compound & symmetry & method & maximum polar-mode LO frequency ω$_{LO}$ [cm⁻¹] \\
\hline
CdMgNiF$_6$ & P$\bar{3}$1c & ML-r2SCAN+U and HSE06 & 555 \\